Learned estimates of DFT results for known or invented materials

Within ML-r²SCAN+rVV10 shifted to the HSE06 gap, AlCd2AgTe4 in No. 121 is found to have an onset of direct absorption at 10 per μm of 2.9 eV.

MnAgNaTe2 in No. 156 was studied in ML-r²SCAN+rVV10 shifted to the HSE06 gap, where its onset of direct absorption at 10 per μm equals 2.6 eV.

Within ML-r²SCAN+rVV10 shifted to the HSE06 gap, Si27H27NS4 in P1 is found to have an onset of direct absorption at 10 per μm of 3.2 eV.

P12H12HgI2N2 in No. 2 was studied in ML-r²SCAN+rVV10 shifted to the HSE06 gap, where its onset of direct absorption at 10 per μm equals 3.4 eV.

Within ML-r²SCAN shifted to the HSE06 gap, CsInC2O6 in No. 148 is found to have an onset of direct absorption at 10 per μm of 6.6 eV.

Within ML-r²SCAN+rVV10 shifted to the HSE06 gap, LaKS2 in P-421m is found to have an onset of direct absorption at 10 per μm of 3.9 eV.

PtCuLa2O6 in No. 12 was studied in ML-r²SCAN shifted to the HSE06 gap, where its onset of direct absorption at 10 per μm equals 3.0 eV.

Fe2Lu2Ge2N4O21 in No. 115 was studied in ML-r²SCAN+U shifted to the HSE06 gap, where its onset of direct absorption at 10 per μm equals 3.5 eV.

Rb2PaI6 in P21/c was studied in ML-r²SCAN+rVV10 shifted to the HSE06 gap, where its onset of direct absorption at 10 per μm equals 5.2 eV.

GaPr2Li4BS8 in No. 121 was studied in ML-r²SCAN shifted to the HSE06 gap, where its onset of direct absorption at 10 per μm equals 4.1 eV.

ReGd2NaO6 in No. 14 was studied in ML-r²SCAN shifted to the HSE06 gap, where its onset of direct absorption at 10 per μm equals 2.1 eV.

CaCdF4 in No. 166 was studied in ML-r²SCAN shifted to the HSE06 gap, where its onset of direct absorption at 10 per μm equals 7.8 eV.

Ca2SeS in P4/mmm was studied in ML-r²SCAN+rVV10 shifted to the HSE06 gap, where its onset of direct absorption at 10 per μm equals 4.2 eV.

Fe2V3NbMgO13 in No. 11 was studied in ML-r²SCAN+U shifted to the HSE06 gap, where its onset of direct absorption at 10 per μm equals 2.6 eV.

AuAlH4 in R32 was studied in ML-r²SCAN+rVV10 shifted to the HSE06 gap, where its onset of direct absorption at 10 per μm equals 3.6 eV.

Within ML-r²SCAN shifted to the HSE06 gap, TlOsF6 in R-3m is found to have an onset of direct absorption at 10 per μm of 4.4 eV.